Machine-learning estimates, not calculations

ML-estimated r2SCAN+rVV10 predicts that C2/m TaSb2(001) on Fm-3m K2S(111) (remark: this method failed a lab check: work of separation) has a work of separation of 0.42 J/m².
ML-estimated r2SCAN+rVV10 gives Im-3m Nb(100) on Aea2 Si2CN4(100) (remark: this method failed a lab check: work of separation) a work of separation of 2.5 J/m².
ML-estimated r2SCAN+rVV10 predicts that Pt2Ge3(100) on a Ti3AlN(110) substrate has a work of separation of 4.63 J/m².
ML-estimated r2SCAN+rVV10 predicts that Pd(111) on Si3N4(0001) (β-silicon nitride structure) (remark: this method failed its lab check) has a work of separation of 2.28 J/m².